Surrogate-model predictions

| Compound | Method | Remark | Result |
|---|---|---|---|
| MnGa (001)/ditungsten boride (001) junction | ML-estimated r²SCAN+rVV10 | - | separation work 5.37 J m-2 |
| dizirconium silicide (001)/hafnium germanate (001) junction | ML-estimated r²SCAN+rVV10 | this method failed a lab check: work of separation | separation work 3.23 J m-2 |
| pentatitanium trisilicide (101̄0)/Ru₂Si (010) junction | ML-estimated r²SCAN+rVV10 | - | separation work 5.2 J m-2 |
| copper germanide (001)/Ba₂ZrS₄ (001) junction | ML-estimated r²SCAN+rVV10 | this method failed a lab check: work of separation | separation work 0.99 J m-2 |
| P6/mmm LaCu2(10-10) on P6/mmm YB2(10-10) | ML-estimated r²SCAN+rVV10 | - | separation work 3.94 J m-2 |
| YCuS₂ (100)/calcium tungstate (101) junction | ML-estimated r²SCAN+rVV10 | - | separation work 0.74 J m-2 |
| Fm-3m TiN(100) on Ibam Na3AgO2(110) | ML-estimated r²SCAN+rVV10 | this method failed a lab check: work of separation | separation work 1.29 J m-2 |
| zirconium diboride (101̄1)/nickel nitride (101̄1) junction | ML-estimated r²SCAN+rVV10 | - | separation work 4.19 J m-2 |
| copper (111) coating on aluminum nitride (112̄0) (wurtzite type) | ML-estimated r²SCAN+rVV10 | this method failed its lab check | ideal work of separation (W_sep) 1.8 J m-2 |
| PrPt₂ (100)/zirconium (0001) junction | ML-estimated r²SCAN+rVV10 | - | separation work 3.8 J m-2 |
| strontium cyanamide (011̄2)/potassium oxide (110) junction | ML-estimated r²SCAN+rVV10 | - | separation work 0.65 J m-2 |
| Hf₂Te (001)/lanthanum rhodate (100) junction | ML-estimated r²SCAN+rVV10 | this method failed a lab check: work of separation | separation work 2.17 J m-2 |